crystal  space group  method  remark  result
amorphous SiO2/HfO2 with an oxide layer of 75% In and 25% B  -  ML-r2SCAN meta-GGA  a learned potential made the glass; this method failed a lab check; the HfO2 is largely crystalline  ΔVth -0.133 V
Ta4IrC2  Cmcm  ML-r2SCAN meta-GGA  -  G 128 GPa